ML-HSE06 predicts that Se$_{0.64}$Ge$_{0.23}$Te$_{0.13}$ glass (remark: a learned potential made the glass) has a predicted gap without tail states of 2.12 eV.
ML-r2SCAN+rVV10 with HSE06 band edges predicts that S-site Hf (Hf$_{S}$) in MoS$_{2}$ [R3m, rhombohedral] (in the growth that favours it most) (remark: further charges may be stable) has a formation energy with Fermi level in mid gap of 3.95 eV.
ML-HSE06+SOC predicts that Al0.5Ga0.5As0.5625P0.4375/Zn0.3125Cd0.5625Mg0.125S on MgS0.9375Te0.0625(001) (remark: this method failed a lab check) has a hole barrier from the first layer into the second of 1.27 eV.
an ML model of a learned potential gives Se$_{0.64}$Sb$_{0.13}$Ga$_{0.12}$Ge$_{0.11}$ glass a density of 4.64 g/cm³.